However they are worded, all statements below give machine-learned estimates of the named method's results, not calculations or measurements. Some random noise has been added.

For an extra molybdenum atom between lattice sites at the interface of LaSi2 on SiGe(110) (remark: an idealized interface), we find the ML-estimated r²SCAN bulk-to-interface segregation energy to be -1.30 eV.
When the fluorine interstitial in the interfacial region of Pd2Ge (Fe2P type)/Si(111) (remark: an idealized interface) is treated with ML-estimated r²SCAN, the segregation energy (energy change on moving the dopant from inside the semiconductor to its most stable interface site) is 0.52 eV.
Estimated bulk-to-interface segregation energy for the molybdenum interstitial where Y2In (relaxed from COD 1539401) meets Si(111) (remark: an idealized interface) (ML-estimated r²SCAN): about -1.7 eV.
Density functional theory with ML-estimated r²SCAN puts the segregation energy (best interface site versus semiconductor bulk, negative values favour pile-up) for an extra iron atom between lattice sites at the Ge(111) face beneath a layer of RhO2 (remark: an idealized interface) at about -1.5 eV.
ML-estimated r²SCAN segregation energy for an interstitial boron atom in the interfacial region of Y2O3/Si(001) (remark: an idealized interface; a learned potential made the glass): -2.0 eV.
The ML-estimated r²SCAN prediction for the interface segregation energy (referenced to the dopant inside the semiconductor, negative if the best interface site attracts it) of tellurium at a site normally held by Ge at the plane of contact between Hf (hcp) and Ge(001) (remark: an idealized interface) is about -2.1 eV.
This section concerns the molybdenum interstitial at the junction of Dy0.9Si0.1O1.55 and SiGe(001) (remark: an idealized interface; a learned potential made the glass), whose interfacial segregation energy in ML-estimated r²SCAN is -3.1 eV.
ML-estimated r²SCAN | ScGe (CrB type) on Si(110) with a single aluminum atom replacing Si at the interface (remark: an idealized interface) | energy of segregation (dopant at the optimal interface site minus dopant in the semiconductor) | about -1.1 eV
If ML-estimated r²SCAN is used for the Li/SiGe(001) interface with a single boron interstitial (remark: an idealized interface), the resulting interfacial segregation energy is -2.4 eV.
The segregation energy per atom (most stable interface position minus a position inside the semiconductor) for the B_i defect in the interfacial region of HfGe2/Si(001) (remark: an idealized interface), according to ML-estimated r²SCAN, is -2.48 eV.
We consider the As_Si substitutional defect at the Zr5Ge3/SiGe(110) interface (remark: an idealized interface), for which the ML-estimated r²SCAN segregation energy (minimum dopant energy over interface sites minus its energy within the semiconductor) is about -1.40 eV.
The ML-estimated r²SCAN prediction for the dopant segregation energy (positive if the dopant prefers the semiconductor interior to every interface site) of the Al_i defect at the plane of contact between Gd3Si5 and SiGe(001) (remark: an idealized interface) is -3.39 eV.
We consider an interface between VN and Si(001) containing an extra sulfur atom between lattice sites (remark: an idealized interface), for which the ML-estimated r²SCAN best-site segregation energy (interface minus semiconductor interior) is about -1.5 eV.
The interfacial segregation energy for one sodium atom in an interstitial position at the buried interface of Pt7Cu-covered Si(110) (remark: an idealized interface), according to ML-estimated r²SCAN, is -1.9 eV.
The table lists the ML-estimated r²SCAN segregation energy (energy change on moving the dopant from inside the semiconductor to its most stable interface site) for the Pd_i defect at the interface that Si(001) forms with Pt2Ge (remark: an idealized interface) as -1.21 eV.
The ML-estimated r²SCAN result for the interface segregation energy (referenced to the dopant inside the semiconductor, negative if the best interface site attracts it) of the titanium interstitial at the junction of Zr0.7La0.3O1.85 and Si(001) (remark: an idealized interface; a learned potential made the glass) is about -1.66 eV.
Here the segregation energy (minimum dopant energy over interface sites minus its energy within the semiconductor) for arsenic at a site normally held by Si at the boundary between Si(110) and a film of Ta (bcc) (remark: an idealized interface) is given by ML-estimated r²SCAN as about -1.1 eV.
